Estimated by a model fitted to DFT

Pm3̄m HoHg (111)/P6₃/mmc Ta₄AlC₃ (0001) stack / ML-predicted r²SCAN+rVV10 / ideal work of separation 3.24 J/m2